Estimated by a model fitted to DFT

* ceria (CeO2) [Fm-3m], complex of P on the Ce site and Re on the Ce site: ML-estimated HSE06 association energy for P_Ce(+1) + Re_Ce(+3) → P_Ce–Re_Ce(+4) 0.61 eV
* sapphire (Al2O3), Cd on Al's site next to Mo on Al's site: ML-HSE06 binding energy (positive if they attract) (between neutral defects) 3.97 eV
* monoclinic ZrO2 [P21/c], complex of substitutional Sr on the Zr sublattice and an extra, interstitial Zr atom: ML-HSE06 charge-neutral pair binding energy 7.45 eV
* zinc-blende InP, one Zn atom in place of a host In atom and substitutional Mo on the In site on neighbouring sites: surrogate HSE06 binding energy for E_F pinned at the valence band's top 0.76 eV